Please note that all values here are machine-learned estimates of the indicated method's results, not actual calculations or measurements. Some random noise has been added.

Applied to the Al3Sc(111)/Al-ended 211 MAX-type V2AlC(0001) junction incorporating an amount of B equivalent to 1/4 ML (remark: not checked against measurements), surrogate r2SCAN gives the work of separation (relaxed separated slabs minus the joined interface, per unit area, with the impurity on its preferred side) as about 2.1 J/m².
With surrogate r2SCAN+rVV10, the interfacial work of separation for a film of La(111) on Al-ended Ti3AlC2(0001) (312 MAX structure) with B at 0.56 monolayer coverage at the interface (remark: this method has passed no lab check, and failed one on pairs that react) is 2.3 J/m².
Evaluating the relaxed work of separation (cost per unit area of detaching the film, with the impurity on the more favourable face) for Sn(100) on 4H-type SiC(11-20) with O at a dose of 1.1e15 cm^-2 where the two meet (remark: not checked against measurements) with surrogate r2SCAN gives 2.1 J/m2.
Note that the surrogate r2SCAN+rVV10 work of separation (relaxed, with the impurity staying on whichever surface gives the lower energy) for a layer of La(111) on a substrate of TaC(110) (rock salt structure) with 1.29 ML of O sandwiched between them (remark: this method has passed no lab check, and failed one on pairs that react) is 1.2 J/m2.
The value we adopt for the surrogate r2SCAN relaxed work of separation of a layer of Tl(0001) on a substrate of polar orthorhombic hafnia-type HfO2(210) with 5.3e14 atoms/cm² of O sandwiched between them (remark: not checked against measurements) is about 1.0 J/m².
Question: For the Rh(001)/B-ended NbB2(0001) (aluminium diboride structure) interface with H at 3/4 monolayer coverage (remark: this method has passed no lab check, and failed one on pairs that react), what is the interfacial work of separation in surrogate r2SCAN+rVV10? Answer: 3.7 J/m2.
